Estimated by a model fitted to DFT

estimated HSE06 run on A-type La2O3, nearest-neighbour configuration of one Si atom in place of a host La atom and one Ti atom in place of a host La atom (remark: shallow levels aren't counted) finished: charge transition level (0/-2) below the conduction band minimum = 0.6 eV
ML-estimated HSE06 run on alpha-gallium(III) nitride, pair made of an interstitial vanadium atom and Ga-site Lu (remark: shallow levels aren't counted) finished: transition level ε(+1/0) measured down from the CBM = 0.34 eV
ML-HSE06 run on c-BAs, Be_B-Nb_B complex (remark: shallow levels aren't counted) finished: 0/-1 level below the conduction band minimum = 0.3 eV
ML-predicted HSE06 run on monoclinic HfO2 [P21/c], Fe_i-Na_i complex (remark: shallow levels aren't counted) finished: depth of the 0/-1 level below the CBM = 0.4 eV